README: all listed values are machine-learned estimates of what the stated method would give and should not be cited as calculations or measurements. Some random noise has been added.

The value we adopt for the ML-DFT-r2SCAN minimum segregation energy (interface minus semiconductor interior, at the most favourable site) of the Mn interstitial at the interface that Ge(110) forms with Ti (remark: an idealized interface) is about -2.3 eV.
The ML-DFT-r2SCAN functional places the interfacial dopant segregation energy for interstitial Ni at the buried interface of WSi₂-covered SiGe(001) (remark: an idealized interface) at about -1.80 eV.
In the case of a substitutional Zn atom at the interface that Ge(001) forms with Y (hcp) (remark: an idealized interface), the interfacial segregation energy (energy at the preferred interface site, taking the semiconductor interior as zero) from ML-DFT-r2SCAN is -1.3 eV.
Based on ML-DFT-r2SCAN, the interface segregation energy (referenced to the dopant inside the semiconductor, negative if the best interface site attracts it) for the N_i defect where Sc₃Si₅ meets Si(001) (remark: an idealized interface) is estimated at -2.0 eV.
The interface segregation energy for an interstitial Au atom at the Si(110) face beneath a layer of Nb₃Pt (relaxed from COD 1538015) (remark: an idealized interface), according to ML-DFT-r2SCAN, is -2.2 eV.
ML-DFT-r2SCAN | an interface between BaSi (relaxed from COD 2311051) and Ge(111) containing Pd at an interstitial site (remark: an idealized interface) | interface segregation energy (lowest-energy interface site minus semiconductor bulk site) | -1.9 eV
ML-DFT-r2SCAN | the Cr₃Si (A15)/Si(001) heterointerface hosting substitutional Sn on the Si site (remark: an idealized interface) | interfacial segregation energy | -0.6 eV
